## monolayer phosphorene on Re(0001)
ML-r2SCAN+rVV10 results
unrelaxed work of separation W_sep: 3.81 J/m^2

## Ga(010)/1L-ZrSe₃ junction
ML-r2SCAN+rVV10 results
unrelaxed work of separation W_sep: 1.26 J/m^2

## Mg(0001)/1L-SnSe₂ junction
ML-r2SCAN+rVV10 results
unrelaxed work of separation W_sep: 6.53 J/m^2

## Pb(100)/1L-WSi₂N₄ junction
ML-r2SCAN+rVV10 results
unrelaxed work of separation W_sep: 0.28 J/m^2

## Al(100)/1L-SnS₂ junction
ML-r2SCAN+rVV10 results
unrelaxed work of separation W_sep: 7.55 J/m^2

## monolayer Sb2Te3 on Zn(10-10)
ML-r2SCAN+rVV10 results
unrelaxed work of separation W_sep: 0.45 J/m^2

## Sb(011̄2)/1L-GeS junction
ML-r2SCAN+rVV10 results
unrelaxed work of separation W_sep: 0.40 J/m^2

## In(001)/1L-WSe₂ junction
ML-r2SCAN+rVV10 results
unrelaxed work of separation W_sep: 0.37 J/m^2

## NiTe₂/1L-MoS₂ junction
ML-r2SCAN+rVV10 results
unrelaxed work of separation W_sep: 0.30 J/m^2

## monolayer PtS2 on VN(100)
ML-r2SCAN+rVV10 results
unrelaxed work of separation W_sep: 0.95 J/m^2

## monolayer WSSe (S side down) on Co(10-10)
ML-r2SCAN+rVV10 results
unrelaxed work of separation W_sep: 1.12 J/m^2

## 1T-TaS₂/1L-BiOBr junction
ML-r2SCAN+rVV10 results
unrelaxed work of separation W_sep: 0.24 J/m^2

## Hf(0001)/1L-ZrSe₃ junction
ML-r2SCAN+rVV10 results
unrelaxed work of separation W_sep: 4.52 J/m^2

## Pd(111)/1L-ZrS₃ junction
ML-r2SCAN+rVV10 results
unrelaxed work of separation W_sep: 1.81 J/m^2

## NiTe₂/1L-MoSSe (S side down) junction
ML-r2SCAN+rVV10 results
unrelaxed work of separation W_sep: 0.30 J/m^2

## Re(0001)/1L-antimonene junction
ML-r2SCAN+rVV10 results
unrelaxed work of separation W_sep: 1.57 J/m^2